These calculated values have been blurred a little, so none is exact

[approximate HSE06] monoclinic HfO2, 1NN complex of a single Sn atom replacing Hf with a single N interstitial (remark: N_i can rearrange into a lower defect): association energy for Sn_Hf(0) + N_i(+1) → Sn_Hf–N_i(+1) = 0.23 eV
[approximate HSE06] 4H-SiC, 1NN complex of a vacancy on the Si sublattice with one F atom in place of a host C atom (remark: v_Si can rearrange into a lower defect): binding energy associated with F_C(0) + v_Si(-3) → F_C–v_Si(-3) = 4.23 eV
[approximate HSE06] alpha-quartz SiO2 (P3221), nearest-neighbor pair of a Li interstitial and Zr replacing a Si atom: binding energy (positive if they attract) (Zr_Si(0) + Li_i(0) → Zr_Si–Li_i(0)) = 1.43 eV
[approximate HSE06] Si-I, nickel atom at an interstitial site beside a selenium atom occupying a silicon site: energy gain upon Se_Si(+2) + Ni_i(0) → Se_Si–Ni_i(+2) = -0.07 eV
[approximate HSE06] wurtzite GaN, single Li atom replacing Ga immediately neighbouring substitutional Sn on the Ga site: energy lowering upon pairing, Li_Ga(0) + Sn_Ga(+1) → Li_Ga–Sn_Ga(+1) = 0.1 eV
[approximate HSE06] α-Al2O3, Hf on Al's site next to interstitial H: reaction energy gain for Hf_Al(+1) + H_i(+1) → Hf_Al–H_i(+2) = -0.42 eV